Task: estimate the ML-DFT (r2SCAN) result for Ti8Al4Pt7F in No. 10.
Answer: ωp 2.11 eV